Estimates for ideal, clean interfaces

bismuth(0001) deposited on Ba2Bi2O5(10-1) was studied in ML-r²SCAN+rVV10 (remark: this method failed a lab check: work of separation), where its ideal work of separation equals 0.3 J m-2.
germanium selenide (001) deposited on indium arsenide (110) was studied in ML-r²SCAN+rVV10, where its ideal work of separation equals 0.4 J m-2.
Within ML-r²SCAN+rVV10, calcium(111) deposited on osmium(0001) is found to have an ideal work of separation of 2.8 J m-2.
the nickel(111)–potassium bromide (110) (rock salt structure) interface was studied in ML-r²SCAN+rVV10 (remark: this method failed a lab check: a work of adhesion's change between two substrates), where its ideal work of separation equals 0.5 J m-2.
Hf3Si2(100) deposited on Ni3Ge(100) was studied in ML-r²SCAN+rVV10, where its ideal work of separation equals 5.2 J m-2.
nickel(100) deposited on scandium monoselenide (100) was studied in ML-r²SCAN+rVV10, where its ideal work of separation equals 2.5 J m-2.
Within ML-r²SCAN+rVV10, P63/mmc Nb2AlC(0001) on F-43m GaAs(111)B (remark: this method failed a lab check: work of separation) is found to have an ideal work of separation of 3.6 J m-2.
ditantalum nitride (10-10) deposited on aluminum diboride (0001) was studied in ML-r²SCAN+rVV10, where its ideal work of separation equals 3.8 J m-2.
Pnma TiB(001) on I4/mmm K2MgH4(001) was studied in ML-r²SCAN+rVV10 (remark: this method failed a lab check: work of separation), where its ideal work of separation equals 1.1 J m-2.
the platinum(001)–molybdenum monoboride (110) (α-MoB structure) interface was studied in ML-r²SCAN+rVV10 (remark: this method has passed no lab check, and failed one on pairs that react), where its ideal work of separation equals 4.5 J m-2.
Within ML-r²SCAN+rVV10, hafnium silicate (101) deposited on ruthenium diantimonide (110) is found to have an ideal work of separation of 0.7 J m-2.
the bismuth(0001)–WSi-terminated pentatungsten trisilicide (110) (W5Si3 structure) interface was studied in ML-r²SCAN+rVV10 (remark: this method has passed no lab check, and failed one on pairs that react), where its ideal work of separation equals 2.1 J m-2.
P63/m Ti3Se4(10-10) on P63/mmc Re(10-11) was studied in ML-r²SCAN+rVV10, where its ideal work of separation equals 2.2 J m-2.
Within ML-r²SCAN+rVV10, BaMoO3(110) deposited on indium(101) is found to have an ideal work of separation of 0.7 J m-2.
rubidium auride (110) deposited on copper indium diselenide (103) was studied in ML-r²SCAN+rVV10, where its ideal work of separation equals 0.7 J m-2.
Within ML-r²SCAN+rVV10, Cmcm Nb2B3(010) on Fm-3m MnO(100) (remark: this method failed a lab check: work of separation) is found to have an ideal work of separation of 2.8 J m-2.
Within ML-r²SCAN+rVV10, HoRh(100) deposited on tetragonal barium titanate (110) (remark: this method failed a lab check: work of separation) is found to have an ideal work of separation of 2.1 J m-2.
Within ML-r²SCAN+rVV10, cubic lanthanum(100) deposited on Pd4Se(001) is found to have an ideal work of separation of 4.2 J m-2.
Within ML-r²SCAN+rVV10, palladium(100) deposited on niobium gallium carbide (0001) is found to have an ideal work of separation of 5.6 J m-2.
vanadium dihydride (111) deposited on CaNb2O4(010) was studied in ML-r²SCAN+rVV10 (remark: this method failed a lab check: work of separation), where its ideal work of separation equals 1.1 J m-2.
zinc selenide (111)B deposited on KErTe2(0001) was studied in ML-r²SCAN+rVV10, where its ideal work of separation equals 0.6 J m-2.
titanium monosilicide (210) deposited on titanium digermanide (111) was studied in ML-r²SCAN+rVV10, where its ideal work of separation equals 2.5 J m-2.
SrCaGe(001) deposited on AgLaOS(001) was studied in ML-r²SCAN+rVV10, where its ideal work of separation equals 2 J m-2.
pentatitanium trisilicide (10-11) deposited on Sr3GaN3(10-11) was studied in ML-r²SCAN+rVV10 (remark: this method failed a lab check: work of separation), where its ideal work of separation equals 2.5 J m-2.
niobium gallium carbide (0001) deposited on rubidium selenide (111) was studied in ML-r²SCAN+rVV10 (remark: this method failed a lab check: work of separation), where its ideal work of separation equals 0.8 J m-2.
ThGe(100) deposited on ErMg(110) was studied in ML-r²SCAN+rVV10, where its ideal work of separation equals 2 J m-2.
Within ML-r²SCAN+rVV10, scandium monotelluride (10-10) deposited on dihafnium silicide (101) is found to have an ideal work of separation of 1.3 J m-2.
Within ML-r²SCAN+rVV10, iridium triarsenide (100) deposited on palladium diselenide (001) is found to have an ideal work of separation of 0.7 J m-2.
Within ML-r²SCAN+rVV10, barium indate (100) deposited on barium stannate (110) is found to have an ideal work of separation of 2.6 J m-2.
Im-3m Nb(100) on I4/mcm V5Si3(100) was studied in ML-r²SCAN+rVV10, where its ideal work of separation equals 5.5 J m-2.
Mn2Au(001) deposited on magnesium antimonate (001) was studied in ML-r²SCAN+rVV10 (remark: this method failed a lab check: work of separation), where its ideal work of separation equals 4 J m-2.
Within ML-r²SCAN+rVV10, Pnma IrSi(011) on Pnma PtSi(011) is found to have an ideal work of separation of 3.7 J m-2.